Neural-network predictions for possibly hypothetical materials

formula & space group & method & bulk elastic modulus [GPa] \\
\hline
tetragonal Sn2IrRhBa & P4/nmm & ML-r²SCAN & 98 \\
monoclinic Ta16ZnNi7O48 & C2/m & ML-r2SCAN+U & 211 \\